Approximate values from a learned model for real and hypothetical materials

Within ML-r²SCAN, monoclinic Li₂CsF₄ in P2₁/c, #14 (T = 300 K) is found to have a lattice thermal conductivity of a polycrystal with 100 nm grains of 0.88 W/m-K.
Within ML-r²SCAN, monoclinic Sc₂AuAl₂ in C2/m, #12 is found to have an RMS Fermi velocity of 3.42 ×10⁵ m/s.
Within ML-r²SCAN, trigonal Ti₅Sn₅Pd₃Pt₂Rh₅ in P-3m1, #164 is found to have an ε_2^inter(0.75 eV) of 34.1.
Within ML-r²SCAN, ScRhTeO6 in P-31c is found to have a dE_g/dP of 16 meV/GPa.
CdGaAsSe in P3m1 was studied in ML-r²SCAN, where its Debye temp. (from avg. phonon frequency) equals 285 K.
Hf4Fe3P8 in P-4m2 was studied in ML-r²SCAN, where its absorptive part ε_2 of the complex permittivity for 633 nm light equals 19.2.
Within ML-r2SCAN+rVV10, monoclinic K₆Na₄Sn₂Hg₆Pd₃Br₃₂ in C2/m, #12 is found to have a valence band DOS mass of 6.9 m_0.
Within ML-r²SCAN, orthorhombic Fe₄Ir₁₀Ru₅Pt₂ in Immm, #71 is found to have an elastic modulus of 427 GPa.
BaCd2TiO5 in Immm was studied in ML-r²SCAN, where its predicted direct band gap deformation potential ∂E_g,dir/∂ln V equals -3.60 eV.
cubic Pt₂NbGa in Fm-3m, #225 was studied in ML-r²SCAN, where its v_m equals 1.32 km s⁻¹.
tetragonal Ta₂MgB₂ in P4/mbm, #127 was studied in ML-r²SCAN, where its ε_2^inter(0.5 eV) equals 33.6.
Within ML-HSE, Cs12Re2Ru3O22 in Imma is found to have a predicted smallest direct gap of 2.21 eV.